Estimates for ideal, clean interfaces

When Fm-3m PrH2(111) on Pmmn RuB2(100) is calculated with ML-r2SCAN+rVV10, the separation work is 2.45 J m-2. When P-3m1 HfTe2(0001) on Fm-3m TbAs(100) is calculated with ML-r2SCAN+rVV10, the separation work is 0.44 J m-2.